Formula & Space group & System & Theory & Remark & ε(0/+) − Ev [eV] \\
\hline
phosphorus(V) nitride & P-3 & interstitial H atom & ML-DD-RSH-CAM & further charges may be stable & 3.5 \\
strontium zirconium oxide & C2/c & O vacancy defect & ML-HSE06 hybrid DFT & further charges may be stable & 4.4 \\
KLaO3 & Pnma & C atom occupying an O lattice site & ML-r2SCAN with HSE06 band edges & further charges may be stable & 2.1 \\
Zn8Se7S & F-43m & Co atom occupying a Zn lattice site & ML-HSE06 hybrid DFT & further charges may be stable & 0.0 \\
yttrium sesquiselenide & Fddd & Zr atom occupying an Y lattice site & ML-r2SCAN+rVV10 with HSE06 band edges & further charges may be stable & 1.8 \\
TlAtO3 & R3m & interstitial At & ML-r2SCAN with HSE06 band edges & further charges may be stable & 1.5 \\
LiCl·H2O & Cmcm & B on O's site & ML-HSE06 hybrid DFT & further charges may be stable & 3.6 \\
ruthenium ditelluride & Pa-3 & F atom occupying a Te lattice site & ML-DD-RSH-CAM & further charges may be stable & 0.6 \\
Au2Sr4BaO8 & I4/mmm & N atom occupying an O lattice site & ML-DD-RSH-CAM & further charges may be stable & 2.1 \\
CdGa2O4 & P21/c & Si on Ga's site & ML-HSE06 hybrid DFT & further charges may be stable & 3.4 \\
SrMg5O6 & C2/m & O vacancy defect & ML-HSE06 hybrid DFT & further charges may be stable & 3.9 \\
Ga4HgSb4Te & R3m & Cr atom occupying a Ga lattice site & ML-r2SCAN+rVV10 with HSE06 band edges & further charges may be stable & 0.0 \\